GeP2Se4 (space group R-3m, rhombohedral)
functional: ML-GW (G0W0@r2SCAN)
estimated least direct gap with spin-orbit coupling: 0.99 eV

CsUAuSe3 (space group Cmcm)
functional: ML-r2SCAN+rVV10
estimated least direct gap with spin-orbit coupling: 0.55 eV

Li3In3HfSe8 (space group R-3m, rhombohedral)
functional: ML-r2SCAN meta-GGA
estimated least direct gap with spin-orbit coupling: 0.97 eV

C7H5NS5Pb (space group P21/c, monoclinic)
functional: ML-HSE06 hybrid DFT
estimated least direct gap with spin-orbit coupling: 2.20 eV